Neither calculated nor measured, every value below is a machine-learned model's estimate of what the named method would find. Some random noise has been added.

Estimated segregation energy (dopant energy at the best interface site minus that inside the semiconductor) for an interface between dinickel germanide and silicon(110) containing substitutional boron (remark: an idealized interface) (surrogate r2SCAN): -0.3 eV.
Using surrogate HSE06, we find that the association energy (neutral defects, positive if bound) for the H–P complex (H_O–P_O) in quartz-type germanium(IV) oxide is 1.25 eV.
Our surrogate HSE06 estimate of the interstitial-to-cluster binding energy for an extra cobalt atom between lattice sites attached to a vacant site bordered by one Zn in substitutional positions in Ge (germanium) (remark: all defects neutral) is 3.0 eV.
For a system consisting of substitutional bismuth on the Si site at the boundary between SiGe(110) and a film of La3In (remark: an idealized interface), the surrogate r2SCAN segregation energy per atom (most stable interface position minus a position inside the semiconductor) is -1.3 eV.
The relaxed adhesion energy (work per area to split the interface, minimized over which surface keeps the impurity) for the interface between tantalum(110) and tetragonal zirconia-structured hafnium oxide (101) containing sulfur at a coverage of 1/4 ML (remark: not checked against measurements), according to surrogate r2SCAN, is about 0.53 J/m^2.
Density functional theory with surrogate r2SCAN puts the energy of segregation (dopant at the optimal interface site minus dopant in the semiconductor) for the Al_i defect at the plane of contact between yttrium and germanium(100) (remark: an idealized interface) at -3.2 eV.
Applied to the defect in diamond-cubic germanium made by adding an interstitial sulfur atom to the vacancy-dopant cluster Be4V, surrogate HSE06 gives the neutral-interstitial binding energy as 5.9 eV.
If you need the pair binding energy (neutral defects, positive = bound) for the complex formed by antimony incorporated on the tellurium sublattice and the vanadium interstitial in zinc-blende CdTe, surrogate HSE06 gives about 1.90 eV.
The entry for interstitial fluorine at the interface between CaAl2 and silicon(100) (remark: an idealized interface) records the surrogate r2SCAN interface segregation energy (lowest-energy interface site minus semiconductor bulk site) as about -3.26 eV.
When gold(111)/tungsten monoboride (112) with an amount of manganese equivalent to 0.19 ML between film and substrate (remark: not checked against measurements) is treated with surrogate r2SCAN, the relaxed film-substrate work of separation is 2.1 J/m^2.
